Output of a DFT surrogate for real and hypothetical materials:

[ML-r²SCAN] Ag3Sb2PuS6 (P21/c, monoclinic): effective mass of electrons = 8.3 m₀
[ML-r2SCAN+rVV10] NaCa2Br5 (Cmcm, orthorhombic): effective mass of electrons = 0.47 m₀
[ML-r2SCAN+rVV10] Li2MgTiSe4 (I-4, tetragonal): effective mass of electrons = 2.29 m₀
[ML-r2SCAN+U+rVV10] PdCrSbO6 (P42nm, tetragonal): effective mass of electrons = 1.12 m₀
[ML-r2SCAN+U] GaVWO6 (P42nm, tetragonal): effective mass of electrons = 4.9 m₀
[ML-r²SCAN] SrSc2Hf4S12 (C2/m, monoclinic): effective mass of electrons = 0.81 m₀
[ML-r2SCAN+rVV10] BaCu2SnSeS3 (P1): effective mass of electrons = 0.35 m₀
[ML-r²SCAN] CaB2Se4 (R-3, rhombohedral): effective mass of electrons = 1.67 m₀